# Surrogate-model predictions for real and hypothetical materials

Calculations on amorphous Fe77B9Co8W6 with ML-r²SCAN (remark: a learned potential made the glass) yield an E_form of 0.14 eV per atom. With an ML model of the study of a defect (r²SCAN, against HSE06's band edges, with one trapped carrier's self-interaction removed), we obtain for the Na_i defect in hafnium tungstate (C2/c) (remark: further charges may be stable) a defect formation energy for a midgap Fermi level, minimized over the allowed atomic chemical potentials of -0.45 eV. With ML-r²SCAN+rVV10, we obtain for the (11-20) surface of RbAcSeS (R3m) a valence band maximum below the vacuum level of 4.45 eV. Calculations on ScGeMoO6 (P42nm) with ML-r²SCAN+U yield a formation energy per atom of -2.50 eV per atom. Calculations on Zr3Be2ZnN6 (Cm) with ML-HSE06 yield an estimated band gap of 2.57 eV. With ML-r²SCAN and r²SCAN+rVV10, we obtain for SrBe2ZnSe4 (I-4) an εs of 10.8. Calculations on TiAl(101) on AlN(10−10) (wurtzite structure) with ML-r²SCAN+rVV10 (remark: this method failed a lab check) yield a reversible work per unit area to separate the interface into two free surfaces of 2.56 J m-2. With ML-r²SCAN, we obtain for the V_P^0 defect in RuPS (P21/c) (P-rich limit) an E_form of 3.35 eV. With ML-r²SCAN, we obtain for CoAlO2(OH)2(201) surface (P2) (from the bulk band edges) a valence band maximum below the vacuum level of 6.01 eV. With ML-r²SCAN, we obtain for TiVAl4 (I41md) (remark: without LO-TO splitting) a highest Γ-point phonon frequency of 403 cm^-1. With ML-r²SCAN, we obtain for ZrCo5Ge4 (Fm-3m) a plasma energy of 3.24 eV. Calculations on NbSe2/ML MoSi2N4 with ML-r²SCAN+rVV10 yield an unrelaxed work of separation W_sep of 0.30 J m-2. Calculations on PtGe on diamond(001) with ML-r²SCAN yield a γ_int of 4.21 J m-2. Calculations on Cd2ZnPbSe4 (I-42m) with ML-r²SCAN+rVV10 yield an estimated band gap of 1.23 eV. Calculations on crystalline Nb3Al on an a-ZrO2 substrate with ML-r²SCAN (remark: a learned potential made the glass; this method failed a lab check) yield an EWF of 3.71 eV. With ML-r²SCAN+rVV10, we obtain for a-SiAsSeS (atomic ratio Si:As:Se:S = 12:24:48:16) (remark: a learned potential made the glass) an E_form of -0.19 eV per atom. With ML-r²SCAN+rVV10, we obtain for Ir (111) in contact with corundum-structured In2O3 (11−20) (remark: this method failed a lab check) a reversible work per unit area to separate the interface into two free surfaces of 1.85 J m-2. With ML-HSE06, we obtain for Zn2VO4 (P4122) an estimated band gap of 2.80 eV. With an ML model of a dielectric-dependent hybrid with spin–orbit coupling, we obtain for β-(AlxGa1−x)2O3 (x = 0.25)/β-(AlxGa1−x)2O3 (x = 0.625) grown on β-Ga2O3(001) (remark: this method failed a lab check) an Ev(β-Al0.5Ga1.5O3) - Ev(β-Al1.25Ga0.75O3) of 0.21 eV. With ML-r²SCAN+rVV10, we obtain for Bi (0001) in contact with MoC (10−10) (remark: this method failed a lab check) a reversible work per unit area to separate the interface into two free surfaces of 1.07 J m-2. Calculations on CaLa3GaAs4Ir3 (P213) with ML-r²SCAN yield an electron-phonon resistivity at 300 K of 163 uOhm cm. With ML-r²SCAN, we obtain for Sc3AgZn2 (P4/mmm) a shear modulus of elasticity of 43.7 GPa. Calculations on B1 NaH (100)/monoclinic Ba2ZnO3 (001), fit 2 with ML-r²SCAN+rVV10 (remark: this method failed a lab check) yield a work per unit area to separate the interface into two free surfaces of 0.52 J m-2. Calculations on Co on Sn's site in Cu2CdSnSe3S (Cm) with ML-r²SCAN with HSE06 band edges (remark: further charges may be stable) yield an ε(−1/0) − Ev of 0.32 eV.